Machine-learning estimates, not calculations

Crystal	Method	Remark	Work of separation W_sep [J/m²]
ilmenite-type CaSnO3 (0001)/rhombohedral ZnPtF6 (01-12) junction	estimated r2SCAN+rVV10	-	0.68
chalcopyrite CuAlTe2 (110)/rhombohedral AlF3 (10-14) junction	estimated r2SCAN+rVV10	-	0.66
P21/c Pd7Se2(10-1) on P4/nmm BiOBr(001)	estimated r2SCAN+rVV10	this method failed a lab check: work of separation	0.57
spinel Co3O4 (100)/monoclinic Ga2Se3 (010) junction	estimated r2SCAN+rVV10	-	1.57
fcc Pb (111)/tetragonal FeNi (001) junction	estimated r2SCAN+rVV10	-	2.41
fcc Ag (111)/rhombohedral ScAlCO (01-12) junction	estimated r2SCAN+rVV10	this method failed a lab check: work of separation	0.97
orthorhombic YGe3 (010)/L12 HfIr3 (111) junction	estimated r2SCAN+rVV10	-	3.97
cubic YIr2 (100)/cubic GaP (100) junction	estimated r2SCAN+rVV10	this method failed a lab check: work of separation	3.99
Fd-3m Ge(110) on P43212 Cu2S(100)	estimated r2SCAN+rVV10	-	1.16
fcc Pt (110)/tetragonal Tb2O2Te (103) junction	estimated r2SCAN+rVV10	this method failed a lab check: work of separation	2.35
L12 HfIr3 (100)/TiO2 (112) [I4_1/amd] junction	estimated r2SCAN+rVV10	this method failed a lab check: work of separation	2.4
cubic Cu3Au (110)/tetragonal SrMoO4 (001) junction	estimated r2SCAN+rVV10	this method failed a lab check: work of separation	0.89
tetragonal LaOBr (001)/rhombohedral KErTe2 (11-20) junction	estimated r2SCAN+rVV10	-	0.26
cubic TiPtGe (110)/cubic Sc4C3 (110) junction	estimated r2SCAN+rVV10	-	2.88
hexagonal WC (10-10)/TiO2 (100) [P4_2/mnm] junction	estimated r2SCAN+rVV10	this method failed a lab check: work of separation	0.77
tetragonal VNi3 (001)/orthorhombic Ba2ZnSb2 (010) junction	estimated r2SCAN+rVV10	this method failed a lab check: work of separation	1.71